Estimates from a network trained on simulations for real and hypothetical materials (not calculations).

CaTaC₄ [P6/mmm]
functional: ML-DFT (r2SCAN)
average sound speed v_avg: 4.8 km s⁻¹

Fr₂SbH [Pnma]
functional: ML-r2SCAN+SOC
SOC-induced valence-band spin splitting: 0.0 meV